Surrogate-model predictions

ML-predicted HSE06 run on wurtzite ZnO in P63mc, Se on O's site next to Sr on Zn's site finished: binding energy (attraction positive) for Se_O(+1) + Sr_Zn(0) → Se_O–Sr_Zn(+1) = 0.07 eV
estimated HSE06 run on Hf0.5Zr0.5O2 in hafnia's polar orthorhombic form, with Hf and Zr in alternate (001) planes, In on the Hf sublattice next to Be at a site normally held by Hf finished: binding energy with pair and constituents neutral = 1.28 eV
estimated HSE06 run on orthorhombic Si2N2O, In on the Si site next to Sc in place of one Si atom finished: charge-conserving binding energy for In_Si(-1) + Sc_Si(-1) → In_Si–Sc_Si(-2) = -0.81 eV
ML-HSE06 run on monoclinic HfO2 in P21/c, complex of a single H interstitial and one Na atom in an interstitial position at nearest-neighbour separation finished: binding energy for E_F pinned at mid-gap = -0.09 eV
surrogate HSE06 run on germanium, Cl_i-K_i pair finished: Fermi-level-dependent binding energy at the conduction band's bottom = 0.41 eV
ML-HSE06 run on α-quartz SiO2, interstitial H atom and one Y atom in place of a host Si atom side by side finished: defect-pair binding energy for Y_Si(+1) + H_i(+1) → Y_Si–H_i(+2) = 0.7 eV
ML-estimated HSE06 run on wurtzite AlN in P63mc, C atom occupying a N site paired with a Sn atom occupying an Al site finished: Fermi-level-dependent binding energy at the valence band's top = -0.84 eV
surrogate HSE06 run on α-Al2O3, nearest-neighbour configuration of In occupying one Al site and In substituting for Al finished: binding energy with pair and constituents neutral = 0.02 eV
ML-predicted HSE06 run on alpha-GaN, nearest-neighbour configuration of a vacant N site and substitutional Mg on the Ga site finished: binding energy for E_F pinned at the conduction band's bottom = 0.83 eV
ML-predicted HSE06 run on rock-salt MgO, nearest-neighbor pair of substitutional Na on the Mg sublattice and Hf on the Mg site finished: equilibrium binding energy at the valence band's top = 0.62 eV
ML-HSE06 run on zinc-blende GaAs in F-43m, fluorine substituting for arsenic next to a gallium atom occupying an arsenic site finished: energy lowering upon pairing, F_As(+2) + Ga_As(0) → F_As–Ga_As(+2) = 0.53 eV
ML-predicted HSE06 run on hexagonal La2O3, Fe-on-La substitution as a nearest neighbour of N on the O sublattice finished: binding energy of the complex formed via Fe_La(+2) + N_O(+5) → Fe_La–N_O(+7) = 1.01 eV
ML-predicted HSE06 run on β-Si3N4, B on Si's site next to Lu on Si's site finished: energy lowering upon pairing, B_Si(0) + Lu_Si(+1) → B_Si–Lu_Si(+1) = 1.29 eV
ML-predicted HSE06 run on β-Ga2O3, As_O-Sb_Ga pair finished: pair binding energy at total charge +7 = -2.53 eV
ML-HSE06 run on silicon, nearest-neighbor pair of Pd replacing a Si atom and C replacing a Si atom finished: binding energy with pair and constituents neutral = 0.62 eV
estimated HSE06 run on zinc-blende SiGe in F-43m, nearest-neighbor pair of a vacancy on the Si site and a Pd atom occupying a Si site, an ordered alloy finished: binding energy when E_F lies at the conduction band's bottom = 0.06 eV
ML-HSE06 run on diamond, nearest-neighbor pair of interstitial Mn and a Si_C substitution finished: binding energy (positive if they attract) (Si_C(0) + Mn_i(0) → Si_C–Mn_i(0)) = 0.61 eV
ML-HSE06 run on α-quartz GeO2, H_i defect immediately neighbouring substitutional Mg on the Ge site finished: binding energy for Mg_Ge(-2) + H_i(+1) → Mg_Ge–H_i(-1) = 2.45 eV
estimated HSE06 run on ZrSiO4 in I41/amd, Ag_Zr-Y_Zr pair finished: pair binding energy at total charge +1 = 0.38 eV
ML-estimated HSE06 run on rhombohedral perovskite LaAlO3, vacancy of Al next to interstitial Na finished: binding energy when E_F lies at mid-gap = 1.84 eV
estimated HSE06 run on bixbyite In2O3, Hf atom occupying an In site beside B on the In site finished: neutral-state association energy = 0.18 eV
surrogate HSE06 run on bulk 2H-MoS2, complex of Ga at a Mo site and interstitial H finished: neutral-state association energy = 1.7 eV
surrogate HSE06 run on 4H-SiC, interstitial Ni atom in the first coordination shell of the Te-on-Si substitution finished: complex binding energy for total charge 0 = 0.71 eV
ML-predicted HSE06 run on bixbyite Sc2O3, S on O's site next to interstitial Li finished: binding energy for S_O(0) + Li_i(+1) → S_O–Li_i(+1) = 0.17 eV
surrogate HSE06 run on rutile TiO2, F_O-Cl_i pair finished: reaction energy gain for F_O(+1) + Cl_i(-1) → F_O–Cl_i(0) = 0.26 eV
ML-HSE06 run on bulk 2H-WSe2, As_Se-S_Se pair finished: fixed-charge binding energy for As_Se(0) + S_Se(0) → As_Se–S_Se(0) = -0.01 eV
ML-estimated HSE06 run on zinc-blende InP in F-43m, one As atom in place of a host P atom with an interstitial Fe atom as its nearest neighbour finished: binding energy of the complex formed via As_P(0) + Fe_i(+2) → As_P–Fe_i(+2) = 0.13 eV
ML-estimated HSE06 run on CuAu-I ordered InGaAs2, extra H atom between lattice sites in the first coordination shell of a single Li atom replacing In, an ordered alloy finished: binding energy of the -1 complex = 1.14 eV
ML-HSE06 run on zinc-blende BAs, Na on B's site next to Sr on B's site finished: neutral-state association energy = 1.2 eV
ML-HSE06 run on InGaZnO4 in P2/m, complex of sodium on the zinc site and silicon in place of one zinc atom, an ordered alloy finished: binding energy (positive if they attract) (Fermi level at mid-gap) = 0.9 eV
ML-HSE06 run on h-BN in P63/mmc, B atom occupying a N site paired with Sc replacing a B atom finished: binding energy (positive if they attract) (between neutral defects) = 0.59 eV
ML-estimated HSE06 run on HfSiO4 in I41/amd, nearest-neighbor pair of an extra, interstitial Cu atom and Mg replacing a Hf atom finished: binding energy (attraction positive) for Mg_Hf(-2) + Cu_i(+1) → Mg_Hf–Cu_i(-1) = 1.57 eV